Surrogate-model predictions

With ML-r2SCAN+rVV10, we obtain for K(110) on SnO2(110) (rutile structure) (remark: this method failed a lab check: a work of adhesion's change between two substrates) a work of separation W_sep of 1.47 J/m^2.
Calculations on an YCuO2(11-22)/OsP2(101) stack with ML-r2SCAN+rVV10 yield a work of separation W_sep of 1.62 J/m^2.
Calculations on Pm-3n V3Sn(100) on R-3m PdCoO2(01-15) with ML-r2SCAN+rVV10 yield a work of separation W_sep of 4.12 J/m^2.
Calculations on a NbSe2(0001)/Ti6O(0001) stack with ML-r2SCAN+rVV10 yield a work of separation W_sep of 3.09 J/m^2.
With ML-r2SCAN+rVV10, we obtain for a Pd(110)/CuGaO2(01-12) stack (remark: this method failed a lab check: work of separation) a work of separation W_sep of 1.65 J/m^2.
Calculations on a K(110)/SrRuO3(010) stack with ML-r2SCAN+rVV10 yield a work of separation W_sep of 2.04 J/m^2.
With ML-r2SCAN+rVV10, we obtain for a β-Co(100)/V3Ge(100) stack a work of separation W_sep of 4.73 J/m^2.
With ML-r2SCAN+rVV10, we obtain for a W2C(010)/AuSn(10-10) stack a work of separation W_sep of 2.78 J/m^2.